Machine-learning estimates, not calculations

Task: estimate the ML-predicted r²SCAN+rVV10 result for PbFCl-type NdOCl (001)/orthorhombic Sb2Se3 (100).
Answer: ideal work of separation (W_sep) 0.26 J/m²

Task: estimate the ML-predicted r²SCAN+rVV10 result for hexagonal Zr5Al3C (10-10)/orthorhombic KNbO3 (100) (remark: this method failed a lab check: work of separation).
Answer: ideal work of separation (W_sep) 0.66 J/m²

Task: estimate the ML-predicted r²SCAN+rVV10 result for Pnma SrCaSi(100) on P63mc MgTe(10-10).
Answer: ideal work of separation (W_sep) 0.93 J/m²

Q: What does ML-predicted r²SCAN+rVV10 give for orthorhombic BaAg2 (011)/monoclinic Ga2O3 (100) (remark: this method failed a lab check: work of separation)?
A: The ideal work of separation (W_sep) is 0.85 J/m².

Q: What does ML-predicted r²SCAN+rVV10 give for MoC (10−10) covered by CuZn (110) (remark: this method has passed no lab check, and failed one on pairs that react)?
A: The separation work is 3.24 J/m².

Task: estimate the ML-predicted r²SCAN+rVV10 result for tetragonal BaS3 (100)/orthorhombic GeS (100).
Answer: ideal work of separation (W_sep) 0.32 J/m²

Q: What does ML-predicted r²SCAN+rVV10 give for tetragonal MoO2 (101)/cubic ZrIr3 (111)?
A: The ideal work of separation (W_sep) is 3.16 J/m².

Q: What does ML-predicted r²SCAN+rVV10 give for bcc V (110)/tetragonal MnIr (110)?
A: The ideal work of separation (W_sep) is 5.5 J/m².